Rough figures, taken from calculations and perturbed at random

approximate HSE06 predicts that B on Si's site next to interstitial Li in α-quartz SiO2 (space group P3221) has an E_bind (energy released on pairing) for Fermi level in the middle of the gap of 1.47 eV. approximate HSE06 predicts that F on C's site next to a vacancy of Si in 4H-SiC (space group P63mc) (remark: v_Si can rearrange into a lower defect) has an E_bind (energy released on pairing) for F_C× + V_Si′′′ -> (F_C–V_Si)′′′ of 4.47 eV. approximate HSE06 predicts that F on O's site next to interstitial H in HfO2 (space group Pca21) has an E_bind (energy released on pairing) for F_O• + Hᵢ• -> (F_O–Hᵢ)•• of -0.33 eV. approximate HSE06 predicts that Y on Al's site next to Zr on Al's site in α-Al2O3 (space group R-3c) has an E_bind (energy released on pairing) for Y_Al× + Zr_Al• -> (Y_Al–Zr_Al)• of 0.33 eV. approximate HSE06 predicts that a substitutional Be impurity at the Ga site paired with a substitutional Cd impurity at the Ga site in gallium mononitride has a transition level ε(−1/−2) measured from the VBM of 1.72 eV. approximate HSE06 predicts that a substitutional Cl impurity at the O site paired with a substitutional Y impurity at the Zr site in monoclinic zirconium oxide (space group P2₁/c, No. 14) has an E_bind (energy released on pairing) for Cl_O• + Y_Zr′ -> (Cl_O–Y_Zr)× of 0.68 eV.